Estimates from a network trained on simulations (not first-principles results).

[ML-HSE06 + spin-orbit coupling] interface of Ge with Ge₀.₅Si₀.₅ on Si₀.₇₅Ge₀.₂₅(001) (remark: this method failed a lab check): electron barrier from the first layer into the second = -0.21 eV
[ML-r2SCAN] sodium orthoplumbate (012) [P1̄]: surface energy = 0.55 J/m²
[ML-r²SCAN+rVV10] two-layer Pd₃Se₂ (remark: this method failed a lab check): work of separation = 0.535 J/m²
[ML-r2SCAN] TiGa8C7 [R-3m], Ga and Ti on each other's sites, charge: 0: energy to exchange two nearby atoms = 2.04 eV
[ML-r²SCAN+rVV10 with HSE06 band edges] VH₂(111) [Fm3̄m] deposited on HfPdSn(100) [F4̄3m] (remark: this method failed a lab check): electron barrier = 0.23 eV
[ML-r2SCAN] non-crystalline silicon aluminum oxynitride (Si0.7Al0.3O0.984N0.578) (remark: a learned potential made the glass): estimated gap with tail states = 3.67 eV
[ML-r²SCAN+rVV10] SiCNH glass (atomic ratio Si:C:N:H = 18:57:5:20, ρ = 2.579 g/cm³) (remark: a learned potential made the glass): formation energy = 0.22 eV/atom
[ML-r²SCAN with hybrid band edges] a-RuO₁.₂₂N₀.₅₂/GaN interface (remark: a learned potential made the glass; this method failed a lab check): electron barrier = 0.25 eV